None of the values below was calculated or measured; each is a machine-learned estimate of what the named method would yield. Some random noise has been added.

The short answer is that the ML-r²SCAN bulk-to-interface segregation energy for the Ru (hcp)/Si (110) heterointerface hosting tin occupying one Si site (remark: an idealized interface) is -0.9 eV.
Going by ML-r²SCAN, the segregation energy (best interface site versus semiconductor bulk, negative values favour pile-up) for boron substituting for Ge at the interface between CaGe (CrB type) and Ge (100) (remark: an idealized interface) should be about -0.2 eV.
What does ML-r²SCAN give for the interface segregation energy (lowest-energy interface site minus semiconductor bulk site) of the Ga2O3/Si3Ge (001) heterointerface hosting one beryllium atom in place of a host Si atom (remark: an idealized interface; a learned potential made the glass)? -0.62 eV.
Based on ML-r²SCAN, the segregation energy (best interface site versus semiconductor bulk, negative values favour pile-up) for an interface between Ni2Si and Ge (100) containing one palladium atom in an interstitial position (remark: an idealized interface) is estimated at about -1.94 eV.
Checked the ML-r²SCAN segregation energy (final minus initial energy as the dopant leaves the semiconductor interior for the best interface site) for the Zr_i defect at the interface of Ti3Pt5 on Si (110) (remark: an idealized interface) and got about -2.75 eV.
Evaluating the bulk-to-interface transfer energy (dopant energy at the best interface site minus that in the semiconductor) for interstitial platinum at the Si (111) face beneath a layer of Cu (remark: an idealized interface) with ML-r²SCAN gives -1.3 eV.
Checked the ML-r²SCAN interface segregation energy (lowest-energy interface site minus semiconductor bulk site) for an interstitial titanium atom at the VNi2/Ge (100) interface (remark: an idealized interface) and got -2.1 eV.
Question: For one aluminum atom in place of a host Si atom at the Tm0.7Al0.3O0.91N0.39/SiGe3 (001) interface (remark: an idealized interface; a learned potential made the glass), what is the dopant segregation energy (best interface site relative to the semiconductor interior, negative if the interface is preferred) in ML-r²SCAN? Answer: 0.19 eV.
The ML-r²SCAN value of the best-site segregation energy for Nb3In (relaxed from COD 1538629) on Si (111) with silver at an interstitial site at the interface (remark: an idealized interface) is about -2.3 eV.
The ML-r²SCAN functional places the dopant segregation energy for a single selenium atom replacing Si at the boundary between Si (100) and a film of TaGe2 (CrSi2 type) (remark: an idealized interface) at about -2.10 eV.
The interface segregation energy (referenced to the dopant inside the semiconductor, negative if the best interface site attracts it) for the FeGe/Ge (100) heterointerface hosting the silicon-on-Ge substitution (remark: an idealized interface), according to ML-r²SCAN, is -0.69 eV.
Next is an extra gold atom between lattice sites at the interface between Ni2B and Si (100) (remark: an idealized interface), where ML-r²SCAN puts the interface segregation energy (lowest-energy interface site minus semiconductor bulk site) at about -1.8 eV.
In the ML-r²SCAN description of interstitial vanadium at the interface that Ge (100) forms with Rh (remark: an idealized interface), the segregation energy (final minus initial energy as the dopant leaves the semiconductor interior for the best interface site) is -2.87 eV.
The ML-r²SCAN functional places the best-site segregation energy (interface minus semiconductor interior) for a single phosphorus atom replacing Si in the interfacial region of Y2Au/SiGe (100) (remark: an idealized interface) at -2.14 eV.
